{"formula": "FeSbO3", "sg": "Pnma", "xc": "ML-r²SCAN+U shifted to the HSE06 gap", "direct contribution to the absorption coefficient at 589 nm [per μm]": 0.2}
{"formula": "La2HfZn8MoIr", "sg": "Cmme", "xc": "ML-r²SCAN", "λ × ρ_0 [×10⁻¹⁶ Ω m²]": 25.6}